Surrogate-model predictions

rhombohedral Al4C3 (0001) with a hexagonal Pt2B (10-10) overlayer was studied in ML-r2SCAN+rVV10 (remark: this method failed a lab check: work of separation), where its work of separation equals 2.4 J/m².
Within ML-r2SCAN+rVV10, P63/mmc MnSb(10-10) on Cc BiScO3(010) (remark: this method failed a lab check: work of separation) is found to have a work of separation of 1.2 J/m².
Cmcm YSi(010) on P-6m2 TaN(10-10) was studied in ML-r2SCAN+rVV10, where its work of separation equals 2.2 J/m².
Within ML-r2SCAN+rVV10, Pm-3n Nb3Pt(111) on P21/m V2O5(001) (remark: this method failed a lab check: work of separation) is found to have a work of separation of 4.1 J/m².